* monolayer SnSe on a CuZn(110) electrode: ML-r2SCAN+rVV10 with HSE06 band edges (remark: this method failed a lab check) electron barrier 0.76 eV
* monolayer BiOCl on Al(111): ML-r2SCAN+rVV10 with HSE06 band edges (remark: this method failed a lab check) electron barrier -0.27 eV
* monolayer antimonene on an IrO₂(110) electrode: ML-r2SCAN+rVV10 with HSE06 band edges (remark: this method failed a lab check) electron barrier 0.81 eV
* monolayer GeS on an Os(0001) electrode: ML-r2SCAN+rVV10 with HSE06 band edges (remark: this method failed a lab check) electron barrier 0.92 eV
* monolayer BiOBr on a Cr(110) electrode: ML-r2SCAN+rVV10 with HSE06 band edges (remark: this method failed a lab check) electron barrier -0.58 eV
* monolayer MoTe₂ on a Sb(0001) electrode: ML-r2SCAN+rVV10 with HSE06 band edges (remark: this method failed a lab check) electron barrier 0.35 eV
* monolayer ZrSe₂ on a VN(100) electrode: ML-r2SCAN+rVV10 with HSE06 band edges (remark: this method failed a lab check) electron barrier 0.24 eV
* monolayer GeS on 1T-TaS2: ML-r2SCAN+rVV10 with HSE06 band edges (remark: this method failed a lab check) electron barrier 1.94 eV